Estimated by a model fitted to DFT

Q: What does estimated r2SCAN+rVV10 give for ZrGe (010) grown on PtTe2 (0001)?
A: The work of separation per unit area is 1.31 J/m^2.

Q: What does estimated r2SCAN+rVV10 give for FePt (100) grown on InGaN2 (010) [wurtzite (10-10)] (remark: this method failed a lab check: work of separation)?
A: The work of separation per unit area is 2.43 J/m^2.

Task: estimate the estimated r2SCAN+rVV10 result for Ag2O3 (010) grown on NaCl (100).
Answer: work of separation per unit area 0.69 J/m^2

Q: What does estimated r2SCAN+rVV10 give for KMgF3 (100) grown on ZnGeAs2 (100)?
A: The work of separation per unit area is 0.48 J/m^2.

Q: What does estimated r2SCAN+rVV10 give for orthorhombic CsPbBr3 (010) grown on Ba2SnO4 (001)?
A: The work of separation per unit area is 0.67 J/m^2.

Task: estimate the estimated r2SCAN+rVV10 result for TaNi2 (001) grown on CuBr (110) (remark: this method failed a lab check: work of separation).
Answer: work of separation per unit area 1.91 J/m^2

Q: What does estimated r2SCAN+rVV10 give for ZnSe (110) grown on CdCl2 (0001)?
A: The work of separation per unit area is 0.14 J/m^2.

Task: estimate the estimated r2SCAN+rVV10 result for the interface between Sc (0001) and ZrC (110) (rock salt type) (remark: this method has passed no lab check, and failed one on pairs that react).
Answer: interface separation energy 4.24 J/m^2